Machine-learning estimates, not calculations

ScTe (101̄0) [P6₃/mmc] on top of InSe (0001) [R3m] by ML-predicted r2SCAN+rVV10 (remark: this method failed a lab check: work of separation) → work of separation 0.17 J m-2
Mo₂N (001) (anti-anatase type)/Pd (001) interface by ML-predicted r2SCAN+rVV10 (remark: this method has passed no lab check, and failed one on pairs that react) → work of separation 3.73 J m-2
CaCd₂P₂ (0001) [P3̄m1] on top of MnO (100) [Fm3̄m] by ML-predicted r2SCAN+rVV10 → work of separation 0.83 J m-2
Au (111) [Fm3̄m] on top of Pd₃Sn (111) [Pm3̄m] by ML-predicted r2SCAN+rVV10 → work of separation 2.45 J m-2
TmAu (111) [Pm3̄m] on top of Co₂AlSi₂ (0001) [P3̄m1] by ML-predicted r2SCAN+rVV10 → work of separation 2.87 J m-2
LaGa₂ (101̄2) [P6/mmm] on top of TiSi₂ (001) [Fddd] by ML-predicted r2SCAN+rVV10 → work of separation 2.07 J m-2
Fddd TiGe2(111) on P-3m1 CaZn2As2(10-11) by ML-predicted r2SCAN+rVV10 (remark: this method failed a lab check: work of separation) → work of separation 0.7 J m-2
ScGe (111) [Cmcm] on top of NiSi₂ (111) [Fm3̄m] by ML-predicted r2SCAN+rVV10 → work of separation 2 J m-2
CoGe (100) [C2/m] on top of HoTl (100) [Pm3̄m] by ML-predicted r2SCAN+rVV10 → work of separation 3.5 J m-2
Ag (100) [Fm3̄m] on top of NdOCl (001) [P4/nmm] by ML-predicted r2SCAN+rVV10 (remark: this method failed a lab check: work of separation) → work of separation 0.45 J m-2
MgF₂ (110) (rutile type)/W (110) interface by ML-predicted r2SCAN+rVV10 (remark: this method failed a lab check: a work of adhesion's change between two substrates) → work of separation 0.78 J m-2
Fm-3m Ni(100) on C2/m TiO(20-1) by ML-predicted r2SCAN+rVV10 → work of separation 3.59 J m-2
FeAl₃Si₂ (001) [Pbcn] on top of TaNi₂ (001) [I4/mmm] by ML-predicted r2SCAN+rVV10 → work of separation 4.48 J m-2
Lu (0001) [P6₃/mmc] on top of IrGe₄ (0001) [P3₁21] by ML-predicted r2SCAN+rVV10 → work of separation 3.7 J m-2
LuIr₂ (100) [Fd3̄m] on top of Cr₃C (011) [Pnma] by ML-predicted r2SCAN+rVV10 → work of separation 4.63 J m-2
FeAs₂ (010) [Pnnm] on top of KAlF₄ (102) [P4/mbm] by ML-predicted r2SCAN+rVV10 → work of separation 0.3 J m-2